Surrogate-model predictions for possibly hypothetical materials:

ML-r²SCAN run on monoclinic Ti2CaBaGe2O10 (space group #4) finished: valence band DOS mass = 7.0 m₀
ML-r²SCAN run on monoclinic TaRaK2AsO7 (space group #3) finished: valence band DOS mass = 6.7 m₀
ML-r2SCAN+U run on triclinic Co3La2BaO9 (space group #2) finished: valence band DOS mass = 1.63 m₀
ML-r2SCAN+rVV10 run on trigonal rhenium(IV) bromide (space group #152) finished: valence band DOS mass = 9.7 m₀
ML-r²SCAN run on trigonal La2PH3 (space group #164) finished: valence band DOS mass = 1.14 m₀
ML-r2SCAN+rVV10 run on monoclinic RhSbSe4 (space group #12) finished: valence band DOS mass = 1.29 m₀
ML-r²SCAN run on tetragonal PaLaN2Te (space group #107) finished: valence band DOS mass = 1.86 m₀
ML-r2SCAN+rVV10 run on monoclinic C9H7BrI2O4 (space group #4) finished: valence band DOS mass = 5.8 m₀
ML-r2SCAN+rVV10 run on Cs2K3RbBr6 (space group R-3m) finished: valence band DOS mass = 6.6 m₀
ML-r²SCAN run on trigonal CaBiLiF6 (space group #163) finished: valence band DOS mass = 2.66 m₀
ML-r²SCAN run on orthorhombic UY2RuO8 (space group #47) finished: valence band DOS mass = 3.79 m₀
ML-r²SCAN run on orthorhombic Al4MgNa2Si4O16 (space group #45) finished: valence band DOS mass = 10.8 m₀
ML-r²SCAN run on Rb3YV2O8 (space group P-3m1) finished: valence band DOS mass = 10.9 m₀
ML-r2SCAN+rVV10 run on SrSb2F12 (space group P-1) finished: valence band DOS mass = 19.7 m₀
ML-r2SCAN+rVV10 run on triclinic C26Li18I2O2Pd (space group #2) finished: valence band DOS mass = 4.5 m₀
ML-r2SCAN+rVV10 run on tetragonal Al2EuSe4 (space group #125) finished: valence band DOS mass = 25.8 m₀